Calculated results with some random noise added

{"compound": "silicon carbide", "space_group": "P6₃mc, hexagonal", "system": "Coᵢ diffusion, 4H, q=0, unpaired electrons: 1", "method": "approximate r2SCAN meta-GGA", "migration barrier (within the (0 0 1) plane) [eV]": 1.94}